ML-r2SCAN+rVV10 gives monolayer GaTe on RhTe2 an unrelaxed work of adhesion of 0.28 J m-2.
ML-DFT (r2SCAN) gives the (20-1) surface of SrYBS4 (C2/m) (from the bulk band edges) an ionisation energy of 5.92 eV.
ML-r2SCAN with HSE06 band edges predicts that a missing Th atom in monoclinic K₂CaThSe₄ (No. 10) (under the most favorable growth conditions for the defect) (remark: further charges may be stable) has a formation energy with the Fermi level at midgap of 2.38 eV.
ML-r2SCAN+rVV10 with HSE06 band edges gives an orthorhombic Ta₅B₆(010)/M'-type GdTaO₄(010) Schottky contact (remark: this method failed a lab check; 4f levels left out) an n-type barrier height of 1.15 eV.
ML-DFT (r2SCAN) predicts that glassy 67La₂O₃·33Al₂O₃ (remark: a learned potential made the glass) has a total dielectric constant (electronic + ionic) of 20.6.
ML-r2SCAN+rVV10 with HSE06 band edges gives P63/mmc InSe(0001) on F-43m CdTe(110) a VBO (InSe relative to CdTe) of -0.23 eV.
ML-DFT (r2SCAN) predicts that tetragonal Ti₄TaC₄ (No. 87) has a ρ(300 K) of 26.9 μΩ cm.
ML-DFT (r2SCAN) predicts that FrPdAgF6 (Pnma) (at 300 K) has a κL (isotopically pure) of 0.69 W/m·K.
an ML model of the study of adsorption in HSE06+D4 (starting from r2SCAN's structures) predicts that the orthorhombic chromium monoboride (111) surface has a nitrogen adsorption energy E_ads at the HSE06-D4 level of -1.20 eV.
ML-r2SCAN+rVV10, quasi-harmonic to first order predicts that trigonal Ag₃ScBi₂ (No. 164) has a direction-averaged linear expansion coefficient αL(300 K) computed with the r2SCAN functional of 20.6 ppm/°C.
ML-DFT (r2SCAN) gives the (10-1) surface of RaCa2Si3O9 (P2) (from the bulk band edges) an ionisation energy of 6.46 eV.
ML-r2SCAN with HSE06 band edges predicts that C on Al's site in Ga7AlP8 (F-43m) (remark: further charges may be stable) has a (+/0) donor level above the valence band of 1.53 eV.